Surrogate-model predictions

crystal & theory & remark & work of separation [J/m²] \\
\hline
TaB(111) (Cmcm)/TaTe2(20-1) (C2/m) interface & estimated r2SCAN+rVV10 & - & 1.2 \\
Nb2Se9(001) (P-1)/MgO(100) (Fm-3m) interface & estimated r2SCAN+rVV10 & - & 0.3 \\
GaAs(111)A (F-43m)/SrMg2Sb2(0001) (P-3m1) interface & estimated r2SCAN+rVV10 & - & 0.9 \\
Fd-3m ZnGa2O4(100) on F-43m TaRuSb(100) & estimated r2SCAN+rVV10 & - & 2.6 \\
TaB(010) (Cmcm)/SrNiF6(11-20) (R-3m) interface & estimated r2SCAN+rVV10 & this method failed a lab check: work of separation & 5.2 \\
YPo(100) (Fm-3m)/BaH2(011) (Pnma) interface & estimated r2SCAN+rVV10 & this method failed a lab check: work of separation & 0.8 \\
BaAg5(0001) (P6/mmm)/Au(111) (Fm-3m) interface & estimated r2SCAN+rVV10 & - & 2.2 \\
KBr(100) (Fm-3m)/BaS3(001) (P-42_1m) interface & estimated r2SCAN+rVV10 & - & 0.2 \\
MoSi2(001) (I4/mmm)/HgIn(11-20) (R-3m) interface & estimated r2SCAN+rVV10 & - & 1.5 \\
CdSnP2(110) (I-42d)/BeTe(110) (F-43m) interface & estimated r2SCAN+rVV10 & - & 1.4 \\
Pm-3m TmTl(110) on P-43m Cu3VS4(100) & estimated r2SCAN+rVV10 & this method failed a lab check: work of separation & 1.8 \\
Tl(10-11) (P6_3/mmc)/W(110) (Im-3m) interface & estimated r2SCAN+rVV10 & - & 2.3 \\
IrGe(001) (Pnma)/Bi2Te2S(0001) (R-3m) interface & estimated r2SCAN+rVV10 & this method failed a lab check: work of separation & 0.6 \\
V3Sb(110) (Pm-3n)/Yb3Si5(10-11) (P-62m) interface & estimated r2SCAN+rVV10 & - & 4.3 \\
ZrRh3(111) (Pm-3m)/SnSb2Te4(0001) (R-3m) interface & estimated r2SCAN+rVV10 & this method failed a lab check: work of separation & 2.2 \\
TaIr3(100) (Pm-3m)/ZrSe3(001) (P2_1/m) interface & estimated r2SCAN+rVV10 & this method failed a lab check: work of separation & 2.2 \\